crystal & functional & remark & rigid work of separation [J/m²] \\
\hline
Zr$_{3}$Nb/HfSiO$_{4}$ stack, interfacial oxygen 7 nm⁻² & ML-DFT-r2SCAN & a learned potential made the glass & 2.0 \\
SnSr on amorphous Al2O3 & ML-DFT-r2SCAN & a learned potential made the glass & 1.6 \\
AuMo/Al$_{2}$O$_{3}$ stack & ML-DFT-r2SCAN & a learned potential made the glass & 0.9 \\
MoCd on amorphous Al2O3 & ML-DFT-r2SCAN & a learned potential made the glass & 0.7 \\
Mo3Ir on amorphous HfO2 with 4.5 O/nm² between them & ML-DFT-r2SCAN & a learned potential made the glass & 3.2 \\
largely disordered NiTi/HfSiO$_{4}$ stack & ML-DFT-r2SCAN & a learned potential made the glass & 3.1 \\
AlHf/Al$_{2}$O$_{3}$ stack & ML-DFT-r2SCAN & a learned potential made the glass & 2.2 \\
largely disordered La on amorphous Al2O3 & ML-DFT-r2SCAN & a learned potential made the glass & 3.7 \\